crystal	space group	system	functional	remark	result
B2BaH8O8	I-4, tetragonal	-	ML-r2SCAN+rVV10	-	effective mass of holes 10.3 m_e
C3HfNb3	I4132, cubic	(111) facet	an ML model of the study of adsorption in HSE06+D4 (starting from r2SCAN's structures)	-	CO adsorption energy (HSE06+D4) -3.47 eV
CrLa5S4	I4/m, tetragonal	-	ML-r2SCAN, from the Fermi surface	-	directionally averaged Drude plasma energy 2.13 eV
calcium metaplumbate (CaPbO3)	P-1, triclinic	calculated at 300 K	ML-r2SCAN meta-GGA	-	phonon thermal conductivity of the isotopically pure crystal 3.4 W/m-K
GdHg2Sn	Fm-3m, cubic	neutral V_Hg, in the mercury-rich limit	ML-r2SCAN meta-GGA	-	E_form 0.35 eV
CaCu6La4S10	P-1, triclinic	neutral V_Cu, in the copper-rich limit	ML-r2SCAN meta-GGA	-	E_form 0.40 eV
LaGaO3(001) [Pnma]/RbTmO2(10-11) [R-3m] stack	-	-	ML-r2SCAN+rVV10 with HSE06 band edges	4f levels left out	valence band offset (LaGaO3 relative to RbTmO2) -0.38 eV
amorphous 71.8SiO2-14.7P2O5-13.5B2O3 (mol%)	-	-	ML-r2SCAN+rVV10	a learned potential made the glass	modulus of elasticity 52.5 GPa
Co2CuInS4	I-42m, tetragonal	-	ML-r2SCAN meta-GGA	-	bulk modulus 77 GPa
AuClF3P	Pnma, orthorhombic	-	ML-HSE06 hybrid DFT	-	predicted E_gap 4.37 eV
AlIn2N3	P-6m2, hexagonal	-	ML-r2SCAN meta-GGA	without LO-TO splitting	ω_max(Γ) 716 1/cm
PdPtZr2	Pmn21, orthorhombic	-	ML-r2SCAN meta-GGA	-	formation energy from the elements -0.94 eV atom⁻¹
La0.7Ge0.3O0.37N0.86 deposited on GaN	-	-	ML-r2SCAN with hybrid band edges	a learned potential made the glass; this method failed a lab check	conduction band offset (La0.7Ge0.3O0.37N0.86 relative to GaN) 0.53 eV
In4O9Sc2	P-3c1, trigonal	calculated at 300 K	ML-r2SCAN meta-GGA	-	phonon thermal conductivity of the isotopically pure crystal 10.0 W/m-K
SrTe4Zn3	I-42m, tetragonal	(102) facet, from the bulk band edges	ML-r2SCAN+rVV10	-	valence band maximum below the vacuum level 5.09 eV
SiTe2(10-10) [P-3m1] deposited on BaTe2(112) [I4/mcm]	-	-	ML-r2SCAN+rVV10	this method failed a lab check	work of separation (WoS) 0.48 J/m²